Estimates for ideal, clean interfaces

ML-estimated r2SCAN+rVV10 predicts that GaP(110) covered by Gd2Sn2O7(110) has a separation work of 0.94 J/m2.

ML-estimated r2SCAN+rVV10 predicts that Fm-3m HfC(100) on Cmmm CdUO4(010) (remark: this method failed a lab check: work of separation) has a separation work of 1.2 J/m2.